Machine-learning estimates, not calculations

orthorhombic Ti6Ge5 (010) on a hexagonal Zr (10-10) substrate by ML-estimated r2SCAN+rVV10 -> separation work 3.6 J m-2